Surrogate-model predictions

[estimated r2SCAN+rVV10] Ce(111) on MgO(110) (rock salt structure) (remark: this method failed a lab check: a work of adhesion's change between two substrates): interfacial cleavage energy = 2.3 J/m²
[estimated r2SCAN+rVV10] Ce(111) deposited on Al₂SiO₅(001) (remark: this method failed a lab check: a work of adhesion's change between two substrates): interfacial cleavage energy = 2 J/m²